Predictions of a model fitted to DFT (not simulated directly):

Task: estimate the ML model of a dielectric-dependent hybrid + SOC result for LaAl0.5In0.5O3/NaTaO3 on Ba0.5Pb0.5GeO3(001) (remark: this method failed a lab check).
Answer: hole barrier from the first layer into the second 0.21 eV